Values estimated by a neural network for materials that may not exist (not calculations).

formula, symmetry, case, theory, remark, result
lithium orthoniobate (Li3NbO4), I-43m, vanadium incorporated on the Nb sublattice, ML-r2SCAN with HSE06 band edges, further charges may be stable, transition level above valence band (0/-1) 3.78 eV
orthorhombic HfSi(001) deposited on hexagonal MoSe2(0001), -, -, ML-r2SCAN+rVV10, this method failed a lab check, work of separation 0.73 J/m²
BaO-PbO-Nb2O5 glass (molar ratio 43.4:42.3:14.3), -, -, ML-r2SCAN+rVV10, a learned potential made the glass, formation energy -2.51 eV/atom
C49 ZrSi2(021) on an orthorhombic PbBi2S4(001) substrate, -, -, ML-r2SCAN+rVV10 with HSE06 band edges, this method failed a lab check, electron barrier -0.30 eV
Nb, Im-3m, dilute Au solute, ML-r2SCAN, -, heat of solution from its element -0.66 eV
NaOF, P2_1/c, -, ML-TASK, -, predicted band gap 3.54 eV
ordered RuSb1.5P0.5, Pm, -, ML-HSE06, -, predicted band gap 0.25 eV
monolayer BiOCl on Sb(0001), -, -, ML-r2SCAN+rVV10 with HSE06 band edges, this method failed a lab check, electron barrier -0.04 eV
Mg2Bi2Se2S3, P1, -, ML-r2SCAN, -, shear modulus 19.3 GPa
ZnP2O6, C2/c, C on O's site, ML-r2SCAN with HSE06 band edges, further charges may be stable, transition level above valence band (0/-1) 3.40 eV
CaDy3Au2, Pmc2_1, -, ML-r2SCAN, -, bulk modulus 60 GPa
a-Al0.6Ga0.4O1.29N0.14 on a 4H-SiC substrate, -, -, ML-r2SCAN with hybrid band edges, a learned potential made the glass; this method failed a lab check, electron barrier -0.13 eV
"Hg0.375Zn0.625S0.25Te0.75/In0.875Ga0.125As0.3125P0.6875 heterostructure, strained to InAs (001)", -, -, ML-HSE06 + spin-orbit coupling, this method failed a lab check, hole barrier from the first layer into the second 0.11 eV
FrLiZnS2, I-4m2, -, ML-r2SCAN, -, hole mass 1.53 m_e
KTa0.25Nb0.75O3/Ba0.5Ca0.5ZrO3 on PbSnO3(001), -, -, an ML model of a dielectric-dependent hybrid + spin-orbit coupling, this method failed a lab check, electron barrier from the first layer into the second 2.11 eV
SiO2-La2O3-Y2O3 glass (molar ratio 68.4:28.3:3.3), -, -, ML-r2SCAN, a learned potential made the glass, formation energy -3.35 eV/atom
amorphous Hf63W37, -, -, ML-r2SCAN, a learned potential made the glass; the modulus is about 15% above a fully relaxed glass's, Young's modulus 112 GPa
Mg2Sn, Fm-3m, Bi on Sn's site, ML-r2SCAN with HSE06 band edges, further charges may be stable, transition level above valence band (0/-1) 0.48 eV
ZnGeSn, F-43m, -, ML-r2SCAN, -, shear modulus 21.4 GPa
1L InSe supported on Os(10-10), -, -, ML-r2SCAN+rVV10, -, unrelaxed work of separation 3.60 J/m²
Si0.89Ge0.11O0.96N0.69 glass, -, -, ML-r2SCAN with HSE06's shift, a learned potential made the glass; this method failed a lab check, predicted Tauc gap 4.69 eV
HfO2(001) (tetragonal zirconia type)/Re(0001) interface, -, -, ML-r2SCAN+rVV10, this method failed a lab check, work of separation 1.56 J/m²
Cu2AuAsSe4, I-42m, -, ML-PBEsol, -, shear modulus 20.3 GPa